Machine-learning estimates, not calculations

compound	symmetry	system	functional	remark	result
HfO$_2$ (hafnium oxide)	No. 29	pair made of arsenic at the hafnium position and nitrogen in an interstitial position	ML-predicted HSE06 hybrid DFT	shallow levels aren't counted	transition level ε(0/−2) measured from the VBM 3.66 eV
wurtzite BeO	No. 186	pair made of indium at the beryllium position and selenium at the oxygen position	ML-HSE06 hybrid DFT	shallow levels aren't counted	transition level ε(+1/−1) measured from the VBM 6.96 eV
alpha-quartz SiO2	P3221	Ag on Si's site next to Sb on Si's site	ML-estimated HSE06 hybrid DFT	shallow levels aren't counted	transition level ε(+1/0) measured from the VBM 0.96 eV
β-Ga$_2$O$_3$	No. 12	pair made of iron at the gallium position and molybdenum at the gallium position	estimated HSE06 hybrid DFT	shallow levels aren't counted	transition level ε(0/−1) measured from the VBM 3.84 eV
3C-SiC	-	pair made of gallium at the silicon position and a silicon monovacancy	ML-HSE06 hybrid DFT	shallow levels aren't counted	transition level ε(−1/−2) measured from the VBM 1.87 eV